Properties predicted by machine learning for real and hypothetical materials (not calculations):

With ML-r2SCAN, we obtain for a neutral O vacancy in aluminium niobate (F-43m, #216) (μ_O at the O-rich limit) a defect formation enthalpy ΔHf of 6.2 eV.

Calculations on a neutral Sn vacancy in Ba3Sn5S12 (Ia-3d, #230) (μ_Sn at the Sn-rich limit) with ML-r²SCAN+rVV10 yield a defect formation enthalpy ΔHf of 1.1 eV.

Calculations on a neutral In vacancy in Ba6InGe2 (P4mm, #99) (μ_In at the In-rich limit) with ML-r2SCAN yield a defect formation enthalpy ΔHf of 0.9 eV.

With ML-r2SCAN, we obtain for a neutral Ge vacancy in strontium digermanide (Cmcm, #63) (μ_Ge at the Ge-rich limit) a defect formation enthalpy ΔHf of 0.7 eV.

Calculations on a neutral La vacancy in SrLaCu5Si3O8 (P4/mmm, #123) (μ_La at the La-rich limit) with ML-r2SCAN yield a defect formation enthalpy ΔHf of 7.4 eV.

Calculations on a neutral S vacancy in LaCrS3 (Pnma, #62) (μ_S at the S-rich limit) with ML-r2SCAN yield a defect formation enthalpy ΔHf of 2.8 eV.

With ML-r2SCAN, we obtain for a neutral In vacancy in In5Au2 (Ibam, #72) (μ_In at the In-rich limit) a defect formation enthalpy ΔHf of 0.4 eV.

Calculations on a neutral Ga vacancy in Sc8Ag4Ga3Ta (P4/mmm, #123) (μ_Ga at the Ga-rich limit) with ML-r2SCAN yield a defect formation enthalpy ΔHf of 2.5 eV.

Calculations on a neutral O vacancy in Mg3In14O24 (Cm, #8) (μ_O at the O-rich limit) with ML-r2SCAN yield a defect formation enthalpy ΔHf of 3.7 eV.

Calculations on a neutral Te vacancy in calcium telluride (P-3m1, #164) (μ_Te at the Te-rich limit) with ML-r²SCAN+rVV10 yield a defect formation enthalpy ΔHf of 4.5 eV.

Calculations on a neutral Sr vacancy in Sr4In3 (C2/c, #15) (μ_Sr at the Sr-rich limit) with ML-r2SCAN yield a defect formation enthalpy ΔHf of 1.5 eV.

Calculations on a neutral Li vacancy in Li2HgSiTeSe3 (P1, #1) (μ_Li at the Li-rich limit) with ML-r²SCAN+rVV10 yield a defect formation enthalpy ΔHf of 2.8 eV.